These calculated values have been blurred a little, so none is exact

β-Si3N4 (P63/m), C-Mg pair (CSi–MgSi) by approximate HSE -> (2−/1−) thermodynamic transition level above the valence band edge 2.36 eV
hexagonal La2O3, C substitutional on O (CO) by approximate HSE (remark: the host may rearrange around C_O(+6); C_O(+6) may not be converged; the host may rearrange around C_O(+4)) -> (4+/6+) thermodynamic transition level above the valence band edge 2.55 eV
bixbyite Y2O3 (Ia-3), vacancy-mediated Cl diffusion on the O sublattice, 1+ charge state by approximate HSE (remark: At the highest saddle the closed shell isn't the lowest electronic state; If the spin changes on the way, to 2 unpaired electrons, the barrier in r2SCAN could be as low as 2.29 eV) -> barrier to long-range migration in three dimensions 2.15 eV
diamond-cubic Ge, Bi-Ga pair (BiGe–GaGe) by approximate HSE -> binding energy for EF = Ev + Eg/2 (isolated defects minus complex) 0.47 eV
zircon-type ZrSiO4, Al-F pair (AlSi–FO) by approximate HSE -> (1−/0) thermodynamic transition level below the conduction band edge 0.47 eV
m-ZrO2, Ga-Hf pair (GaZr–HfZr) by approximate HSE (remark: the host may rearrange around Ga_Zr–Hf_Zr(+1); the host may rearrange around Ga_Zr(+1)) -> binding energy for (Ga_Zr–Hf_Zr)^{•} formed from Ga_Zr^{•} + Hf_Zr^{×} (isolated defects minus complex) 0.34 eV
β-Ga2O3, Sn-O pair (Sn_Ga–O_i) by approximate HSE -> binding energy for neutral pair from neutral constituents (isolated defects minus complex) 1.63 eV
m-HfO2, N-Ti pair (NO–TiHf) by approximate HSE -> (2+/3+) thermodynamic transition level above the valence band edge 2.07 eV
C (Fd-3m), Ge on C's site next to interstitial H by approximate HSE (remark: Ge_C–H_i(0) is lower with its parts further apart) -> (1−/0) thermodynamic transition level above the valence band edge 3.38 eV
rhombohedral perovskite LaAlO3, F-H pair (F_O–H_i) by approximate HSE -> binding energy for neutral pair from neutral constituents (isolated defects minus complex) 2.65 eV
zinc-blende GaSb (F-43m), Ga on Sb's site next to a vacancy of Sb by approximate HSE (remark: Ga_Sb–v_Sb(-3) can rearrange into a lower defect; the host may rearrange around Ga_Sb–v_Sb(-3); Ga_Sb–v_Sb can rearrange into a lower defect; v_Sb(-1) can rearrange into a lower defect; v_Sb can rearrange into a lower defect) -> binding energy for (Ga_Sb–V_Sb)′′′ formed from Ga_Sb′′ + V_Sb′ (isolated defects minus complex) 0.1 eV
alpha-quartz GeO2, Al-P pair (AlGe–PGe) by approximate HSE -> binding energy for (Al_Ge–P_Ge)^{×} formed from Al_Ge′ + P_Ge^{•} (isolated defects minus complex) 0.98 eV